# Learned estimates of DFT results

[ML-DFT-r2SCAN] Hf3 Pd5 Rh5 Zr2 [P4/mmm]: interband ε2 at 3 eV = 23.4
[ML-DFT-r2SCAN] Sr2IrSi3 [P63/mmc]: interband ε2 at 3 eV = 11.5
[ML-r2SCAN+rVV10] La6 P2 Sb1 Se3 [C2/m]: interband ε2 at 3 eV = 6.20
[ML-DFT-r2SCAN] Al1 Ga1 Pd6 [P4/mmm]: interband ε2 at 3 eV = 12.3